formula, functional, remark, result
In0.4375Al0.5625As0.125Sb0.875/Si on Ge(110), ML-HSE06 + spin-orbit coupling, this method failed a lab check, valence band offset of In0.4375Al0.5625As0.125Sb0.875 with respect to Si 1.07 eV
a-Al2O3–crystalline Mo3Ta interface, ML-r2SCAN meta-GGA, a learned potential made the glass; this method failed a lab check, effective work function 4.19 eV